Machine-learning estimates, not calculations

We ran ML-r2SCAN+rVV10 on tetragonal Ta2B (101) grown on L12 VRh3 (100) and found that its work of separation per unit area is 5.1 J m⁻².

When hexagonal YSi2 (10-10) grown on tetragonal ScPO4 (110) is calculated with ML-r2SCAN+rVV10 (remark: this method failed a lab check: work of separation), the work of separation per unit area is 0.3 J m⁻².

We ran ML-r2SCAN+rVV10 on P4/mmm FePt(100) on I4/mmm TaNi2(112) and found that its work of separation per unit area is 5.1 J m⁻².

We ran ML-r2SCAN+rVV10 on tetragonal TaRu (101) grown on cubic Ir3Ge7 (110) and found that its work of separation per unit area is 3.4 J m⁻².

When P63/mmc Mg(0001) on I41md NbP(103) is calculated with ML-r2SCAN+rVV10, the work of separation per unit area is 1.8 J m⁻².

When Cu3Au-type NbIr3 (110) grown on cubic perovskite SrMnO3 (110) is calculated with ML-r2SCAN+rVV10 (remark: this method failed a lab check: work of separation), the work of separation per unit area is 3.2 J m⁻².

When the Ti (0001)/berlinite-type GaPO4 (01−12) interface is calculated with ML-r2SCAN+rVV10 (remark: this method failed a lab check: a work of adhesion's change between two substrates), the interface separation energy is 2.7 J m⁻².

When R-3m Sr2NI(10-14) on F-43m TiNiSn(110) is calculated with ML-r2SCAN+rVV10, the work of separation per unit area is 1.3 J m⁻².

We ran ML-r2SCAN+rVV10 on cubic Nb3Sn (110) grown on tetragonal In2S3 (001) (remark: this method failed a lab check: work of separation) and found that its work of separation per unit area is 3.1 J m⁻².

When face-centered cubic Pt (111) grown on rhombohedral SnSb2Te4 (0001) is calculated with ML-r2SCAN+rVV10 (remark: this method failed a lab check: work of separation), the work of separation per unit area is 1.7 J m⁻².

When 6H SiC (0001)A grown on monoclinic SrBiO3 (011) is calculated with ML-r2SCAN+rVV10, the work of separation per unit area is 4.5 J m⁻².

We ran ML-r2SCAN+rVV10 on bcc Cs (110) grown on orthorhombic ZrPtGe (001) and found that its work of separation per unit area is 1.1 J m⁻².

When Ccce AuSn4(010) on Fm-3m KCl(110) is calculated with ML-r2SCAN+rVV10 (remark: this method failed a lab check: work of separation), the work of separation per unit area is 0.3 J m⁻².

When Fm-3m Ag(110) on P63/mmc Cr2AlC(10-10) is calculated with ML-r2SCAN+rVV10, the work of separation per unit area is 1.7 J m⁻².

When cubic CeO2 (110) grown on orthorhombic Sr2Ta2O7 (010) is calculated with ML-r2SCAN+rVV10, the work of separation per unit area is 1.8 J m⁻².

When rhombohedral Ni3C (01-12) grown on tetragonal Sn (110) is calculated with ML-r2SCAN+rVV10, the work of separation per unit area is 3.1 J m⁻².